Estimated by a model fitted to DFT

According to ML-predicted r2SCAN+rVV10, the cubic TiRu(111)/hexagonal Cd(0001) interface has a work per unit area to separate the interface into two free surfaces of 2.7 J/m².

At the ML-predicted r2SCAN+rVV10 level, the β-Zr2N2S(0001)/trigonal CaMg2As2(0001) interface shows a work per unit area to separate the interface into two free surfaces of 1 J/m².

At the ML-predicted r2SCAN+rVV10 level, the CaFe2O4-type SrIn2O4(001)/cubic CsPbF3(100) interface shows a work per unit area to separate the interface into two free surfaces of 1 J/m².

According to ML-predicted r2SCAN+rVV10, the hexagonal NbSe2(0001)/hexagonal MoSe2(0001) interface (remark: this method failed a lab check: work of separation) has a work per unit area to separate the interface into two free surfaces of 0.4 J/m².

At the ML-predicted r2SCAN+rVV10 level, Fd-3m Bi2Ru2O7(110) on Fd-3m YIr2(110) shows a work per unit area to separate the interface into two free surfaces of 3 J/m².

According to ML-predicted r2SCAN+rVV10, the cubic KBr(110)/cubic CaF2(110) interface has a work per unit area to separate the interface into two free surfaces of 0.5 J/m².

According to ML-predicted r2SCAN+rVV10, the cubic PtAl(100)/cubic TiN(100) interface has a work per unit area to separate the interface into two free surfaces of 1.7 J/m².

According to ML-predicted r2SCAN+rVV10, the tetragonal Pd4S(100)/monoclinic Ga2O3(100) interface (remark: this method failed a lab check: work of separation) has a work per unit area to separate the interface into two free surfaces of 1.2 J/m².